SrCuBiSb [P4/nmm]
functional: ML-r2SCAN
colour CIELAB (L*): 69.1

GeMgCo2 [Pmm2]
functional: ML-r2SCAN
lead of parallel spins over the best other order: -23 meV per magnetic atom

CaFe2As2O7 [P-6m2]
functional: ML-r2SCAN
size of hydrostatic d: 0.14 pC/N

MgZr3Rh2 [P4/mmm]
functional: ML-r2SCAN
resistivity times mean free path: 16.3 ×10⁻¹⁶ Ω m²

Sc3Ni6Al2 [Im-3m]
functional: ML-r2SCAN
Debye temperature: 475 K

PbTe (110) on a SrNb2O6 (101) substrate
functional: ML-r²SCAN+rVV10
shortest distance across: 2.38 Å

Ca4RuTe [C2/c]
functional: ML-r2SCAN
absorption of a small sphere in water (400 to 700 nm): 21.1 μm²/μm³

MgZnIr4Au2 [P4/nmm]
functional: ML-r2SCAN
unscreened plasma energy of free electrons: 5.23 eV

YNi2GaGe [Cmcm]
functional: ML-r2SCAN
reflectance (633 nm): 53.8 %

CaCu3Ga [Pa-3]
functional: ML-r2SCAN
reflectance (550 nm): 67.1 %

Li2Pt(OH)6 [P-3]
functional: ML-r²SCAN+rVV10
vibrational free energy (100 K): 169.5 meV/atom

Ca2TaO4 [C2/m]
functional: ML-r²SCAN+U and HSE06
strongest infrared line: 339 cm-1

Ti8MoSi2 [C2/m]
functional: ML-r2SCAN
volume: 16.2 Å³/atom

Ni5IrZn6 [Cmmm]
functional: ML-r2SCAN
unscreened plasma energy of free electrons: 4.99 eV

NaBaBiS3 [Pnma]
functional: ML-r²SCAN shifted to the HSE06 gap + SOC
refractive index at 589 nm (along c): 3.20

Nd4Dy2Te2SeO18 [P2], at 300 K
functional: ML-r2SCAN
frequency below which heat is carried (50%): 48.5 cm-1